Surrogate-model predictions

Formula; Theory; Ideal work of separation (W_sep) [J/m2]
I4/mcm V5Si3(110) on Fm-3m Al(111); surrogate r2SCAN+rVV10; 3.28